ML-r²SCAN gives largely disordered Sc3Zr on amorphous ZrO2 (remark: a learned potential made the glass; this method failed a lab check) an effective work function of 3.49 eV.